Estimates, from a fitted model

Each compound, then its ML-estimated lattice contribution to the thermal conductivity [W/(m K)]
Tb2Al4AgW3: 7.0
Tl2Sn7HgBi4Te16: 0.466
SrGeAu: 1.91
GeSe3O: 2.03
Sb4PbO7: 1.34
EuMg2Bi1.9Sb0.1 (P-3m1): 3.51
CeNiTl: 2.46
MgAgP (Pnma): 1.67
HfCoBi: 8.7
Sr3Ga2As4 (C2/c): 1.22
SnLa3GaTe7: 0.66
Ca0.7La0.3Ni0.84Bi2.04: 1.14
LaCu0.32Zr0.08Te2: 0.84
Pb0.86Ge0.14S: 0.60
RuGe0.04Sb2Te0.96: 1.61
Pb0.9Sn0.1S: 1.04